Calculated results with some random noise added

Within approximate HSE06, the Cl_O-Cl_O complex in α-Al2O3 (R-3c) (remark: at or just beyond a band edge in HSE06) is found to have a 0/-1 level, VBM-referenced of 8.06 eV.
The As_C substitutional defect directly beside Si at a site normally held by C in diamond (C) was studied in approximate HSE06, where its binding energy evaluated at mid-gap equals -2.31 eV.
A vacancy of Al next to interstitial H in zinc-blende AlAs was studied in approximate HSE06 (remark: v_Al–H_i can rearrange into a lower defect; v_Al can rearrange into a lower defect), where its binding energy (positive if they attract) (v_Al(0) + H_i(+1) → v_Al–H_i(+1)) equals 1.12 eV.
Within approximate HSE06, Zn on Si's site next to interstitial Si in diamond cubic Si (Fd-3m) (remark: Zn_Si–Si_i(0) has rearranged away from the named sites) is found to have a binding energy for all-neutral constituents of 3.89 eV.
A nearest-neighbor pair of a Ga_i interstitial and Mn in place of one Ga atom in wurtzite GaN was studied in approximate HSE06 (remark: Mn_Ga–Ga_i(+1) has rearranged away from the named sites; Mn_Ga–Ga_i(0) has rearranged away from the named sites; at or just beyond a band edge in HSE06), where its ε(+1/0) referenced to the valence band edge equals 3.19 eV.
Within approximate HSE06, Y at a site normally held by Zr paired with N occupying one O site at nearest-neighbour distance in monoclinic ZrO2 is found to have an association energy for N_O(+5) + Y_Zr(-1) → N_O–Y_Zr(+4) of 1.41 eV.
Within approximate HSE06, the 1NN complex of H at an interstitial site with interstitial N in monoclinic HfO2 (remark: H_i–N_i(-2) can rearrange into a lower defect; the host may rearrange around H_i–N_i(-2); H_i–N_i can rearrange into a lower defect) is found to have a CBM-referenced depth of ε(0/-2) of 1.66 eV.
Within approximate HSE06, the H_i defect adjacent to an empty Si lattice site in sinoite (Si2N2O) (remark: the host may rearrange around v_Si–H_i(+1); a lower state of v_Si(+1) may be missing; v_Si can rearrange into a lower defect) is found to have a binding energy at E_F = the valence band's top of 0.78 eV.
A complex of As at a Si site and a F atom at an interstitial site in SiGe, ordered as zinc blende (the real alloy is random) was studied in approximate HSE06 (remark: As_Si–F_i(+2) can rearrange into a lower defect; F_i(+1) can rearrange into a lower defect; F_i can rearrange into a lower defect), where its binding energy of the +2 complex equals -0.51 eV.
A complex of substitutional Si on the Ga sublattice and interstitial O in InGaZnO4 (P2/m) (an ordered alloy) was studied in approximate HSE06, where its complex binding energy with E_F at the valence band's top equals -0.18 eV.
Substitutional Mg on the Ga sublattice next to Si replacing a Ga atom in zinc-blende GaAs was studied in approximate HSE06, where its binding energy with pair and constituents neutral equals 1.95 eV.
Interstitial Ag atoms with charge +1 in Sc2O3 (bixbyite) was studied in approximate r2SCAN, where its activation energy for migration (in all three dimensions) equals 1.28 eV.